Rough figures, taken from calculations and perturbed at random

| crystal | symmetry | system | method | result |
|---|---|---|---|---|
| germania | #136 | Pd hopping between interstitial positions, rutile, q=+2 | approximate r2SCAN | migration energy along [0 0 1] 0.96 eV |
| BeO | P63mc | Ni migration by the vacancy mechanism, wurtzite, on Be's site, paired with a vacancy of Be, charge -2, unpaired electrons: 2 | approximate HSE06 | energy barrier for migration within the (0 0 1) plane 1.44 eV |
| cadmium telluride | - | Pd hopping between interstitial positions, q=0 | approximate r2SCAN | 3D migration energy barrier Em 0.74 eV |
| yttria | #206 | Vac_Y-mediated In_Y diffusion, bixbyite, q=-3 | approximate r2SCAN | 3D migration energy barrier Em 1.98 eV |